Surrogate-model predictions

We ran ML-HSE06 hybrid DFT on C on O's site next to Lu on Al's site in alpha-Al2O3 (space group R-3c) (remark: shallow levels aren't counted) and found that its trap level Et − Ev (6+/4+) is 0.92 eV.
When the (Kᵢ–S_O) defect complex in cuprite (copper(I) oxide) is calculated with ML-estimated HSE06 hybrid DFT, the binding energy Eb (S_O⁰ + Kᵢ⁺ ⇌ (S_O–Kᵢ)⁺, positive if bound) is 0.09 eV.
We ran ML-predicted HSE06 hybrid DFT on W on Ga's site next to interstitial Be in wurtzite GaN (space group P63mc) and found that its binding energy Eb (W_Ga⁰ + Beᵢ²⁺ + 2 e⁻ ⇌ (W_Ga–Beᵢ)⁰, positive if bound) is 1.16 eV.
When V_N-mediated In_N diffusion in hexagonal tantalum nitride (space group P-6m2) (WC-type) is calculated with ML-estimated r2SCAN meta-GGA, the migration barrier is 4.97 eV.
When the (Ga_Zn–Al_In) defect complex in monoclinic IGZO (space group P2/m) (ordered arrangement of the alloy atoms) is calculated with surrogate HSE06 hybrid DFT, the binding energy Eb (EF at the VBM, positive if bound) is -0.03 eV.
When the (Clᵢ–Nb_Si) defect complex in 4H-silicon carbide is calculated with ML-predicted HSE06 hybrid DFT (remark: shallow levels aren't counted), the trap level Et − Ev (0/-) is 2.77 eV.
When the (Liᵢ–As_O) defect complex in monoclinic gallium(III) oxide is calculated with ML-estimated HSE06 hybrid DFT, the binding energy Eb (As_O⁺ + Liᵢ⁺ ⇌ (As_O–Liᵢ)²⁺, positive if bound) is -0.05 eV.
When the (Cuᵢ–V_Si) defect complex in low quartz (silica) is calculated with ML-estimated HSE06 hybrid DFT, the binding energy Eb (EF at the CBM, positive if bound) is 1.54 eV.
When the (Sᵢ–Y_Zn) defect complex in zinc blende ZnS (space group F-43m) is calculated with surrogate HSE06 hybrid DFT, the binding energy Eb (EF at midgap, positive if bound) is 0.39 eV.
We ran surrogate HSE06 hybrid DFT on the (Sb_Si–Na_Si) defect complex in beta-silicon nitride (space group P6₃/m) and found that its binding energy Eb (Na_Si⁻ + Sb_Si⁺ ⇌ (Na_Si–Sb_Si)⁰, positive if bound) is 1.15 eV.
We ran ML-predicted HSE06 hybrid DFT on the (Na_B–C_N) defect complex in cubic boron nitride (space group F-43m) and found that its binding energy Eb (C_N⁻ + Na_B²⁻ ⇌ (C_N–Na_B)³⁻, positive if bound) is -2.46 eV.
When C on Hf's site next to S on O's site in monoclinic HfO2 (space group P21/c) is calculated with ML-estimated HSE06 hybrid DFT, the binding energy Eb (C_Hf⁴⁻ + S_O⁰ ⇌ (C_Hf–S_O)⁴⁻, positive if bound) is 2.23 eV.
We ran surrogate HSE06 hybrid DFT on the (V_P–O_P) defect complex in indium phosphide and found that its binding energy Eb (EF at midgap, positive if bound) is 0.16 eV.
We ran ML-HSE06 hybrid DFT on the (Mnᵢ–Fᵢ) defect complex in silicon (remark: shallow levels aren't counted) and found that its trap depth Ec − Et (+/0) is 0.53 eV.
We ran ML-estimated r2SCAN meta-GGA on V_Ti-mediated P_Ti diffusion in hexagonal titanium (space group P6₃/mmc) (hcp) and found that its migration barrier is 1.2 eV.
We ran surrogate HSE06 hybrid DFT on As on O's site next to Si on Hf's site in HfSiO4 (space group I41/amd) and found that its binding energy Eb (As_O⁰ + Si_Hf⁰ ⇌ (As_O–Si_Hf)⁰, positive if bound) is 1.97 eV.